Estimates, from a fitted model

Columns: ML-estimated band-gap energy [electron volts]; ML-estimated volume per atom [Å³]; ML-estimated heat of formation [eV/atom]; ML-estimated T_m [kelvin]; ML-estimated hardness [GPa]
LuEuSe<sub>3</sub>: 1.22 26 -2.0 1700 2.30
K6CoSe4: 1.82 33 -1.2 1100 0.84
lithium gallium hydride (LiGaH<sub>4</sub>): 6.07 12.0 -0.14 340 1.27
CuSrSO: 1.43 17.7 -1.7 1300 2.99
Ga<sub>2</sub>Cd<sub>2</sub>S<sub>5</sub>: 2.95 22 -0.8 1200 2.36
HfS<sub>0.18</sub>Se<sub>1.82</sub>: 1.16 25 -1.5 1600 2.05
BiZnO(VO4): 2.47 13.7 -1.9 1200 4.32
Y<sub>3</sub>O<sub>4</sub>Cl: 5.81 16.3 -3.8 2400 5.1
Ag<sub>2</sub>MgS<sub>2</sub>: 1.94 19.1 -0.71 1300 0.98
LiYbP<sub>2</sub>S<sub>6</sub>: 1.77 21 -1.0 1100 2.52
Mn<sub>0.1</sub>Nb<sub>0.9</sub>OCl<sub>2</sub>: 1.51 21 -2.0 840 3.08
Tl<sub>2</sub>S<sub>0.6</sub>Se<sub>2.4</sub>: 1.18 28 -0.23 630 0.61
Ga1.95Sc0.05O3: 5.05 10.5 -2.3 2000 13.4
Ca<sub>3</sub>Tb<sub>0.06</sub>BiC<sub>0.97</sub>O<sub>0.05</sub>: 0.72 25 -0.75 1700 2.92
NdRbGeSe4: 2.29 30 -1.3 1200 1.97
Mo<sub>0.47</sub>W<sub>0.53</sub>S<sub>2</sub>: 2.02 17.8 -0.9 1600 6.3
SrGe0.9Zr0.1O3: 4.88 14.1 -2.7 1800 6.9
Ho2Hf0.9Zr0.1Te5: 0.31 29 -1.3 1800 2.19
Pb<sub>0.96</sub>Ca<sub>0.04</sub>TiO<sub>3</sub>: 3.65 12.9 -2.5 1400 4.89
In<sub>0.8</sub>Ga<sub>0.2</sub>Sb: 0.24 33 -0.15 820 2.94
CeIn<sub>2.88</sub>Ga<sub>0.12</sub>S<sub>6</sub>: 1.32 23 -1.2 1400 2.67
Ti<sub>2</sub>Sr<sub>3</sub>H<sub>4</sub>O<sub>5</sub>: 1.62 12.0 -2.2 1500 5.7
Na0.95Ag0.05F: 7.33 12.8 -2.8 1100 0.80
Cd<sub>0.15</sub>Zn<sub>0.85</sub>GeP<sub>2</sub>: 2.00 20 -0.25 1200 10.3